Surrogate-model predictions

With ML-predicted r²SCAN, we obtain for diffusion of interstitial C in cadmium telluride (q = -1) a migration barrier of 0.74 eV.
Calculations on diffusion of interstitial S in hafnium dioxide in No. 29 (polar orthorhombic, q = 0) with estimated r²SCAN yield a migration barrier of 0.95 eV.
Calculations on diffusion of interstitial Pd in zinc(II) sulfide in No. 216 (zinc-blende, q = 0) with estimated HSE06 yield a migration barrier of 0.6 eV.
Calculations on diffusion of interstitial Sn in magnesia (q = 0) with ML-estimated HSE06 yield a migration barrier of 0.64 eV.
With ML-estimated r²SCAN, we obtain for diffusion of interstitial Fe in lanthanum aluminum oxide in No. 167 (rhombohedral, q = 0) a migration barrier of 1.13 eV.
With ML-predicted r²SCAN, we obtain for diffusion of interstitial Ga in zinc(II) selenide (q = +1) a migration barrier of 0.94 eV.
Calculations on Ta migration by the interstitial mechanism in TiO2 in P42/mnm (rutile, charge +5) with estimated r²SCAN yield a migration barrier of 1.36 eV.
With ML-predicted r²SCAN, we obtain for Hf migration by the vacancy mechanism in TaN in P-6m2 (WC-type, on N's site, paired with a vacancy of N) a migration barrier of 4.61 eV.
With ML-estimated r²SCAN, we obtain for diffusion of interstitial Ru in silicon carbide in No. 186 (4H, q = +1) a migration barrier of 1.98 eV.
Calculations on diffusion of interstitial Bi in disilicon dinitride oxide in No. 36 (orthorhombic, q = +3) with ML-estimated r²SCAN yield a migration barrier of 1.31 eV.
With ML-predicted HSE06, we obtain for diffusion of interstitial C in germanium (q = -2) a migration barrier of 0.75 eV.
With surrogate r²SCAN, we obtain for diffusion of interstitial Cu in ordered Hf0.5Zr0.5O2 in No. 7 (ordered ferroelectric, q = -1) a migration barrier of 0.91 eV.
With ML-estimated r²SCAN, we obtain for diffusion of interstitial Co in germanium oxide in No. 152 (α-quartz, q = 0) a migration barrier of 0.42 eV.
With surrogate r²SCAN, we obtain for V_Be-mediated Re_Be diffusion in beryllia in No. 186 (wurtzite, q = -1) a migration barrier of 2.57 eV.
With ML-estimated HSE06, we obtain for V_C-mediated Al_C diffusion in carbon in No. 227 (diamond-cubic, q = -1) a migration barrier of 8.27 eV.
With surrogate HSE06, we obtain for S migration by the interstitial mechanism in Al2O3 in R-3c (corundum, charge 0) a migration barrier of 1.51 eV.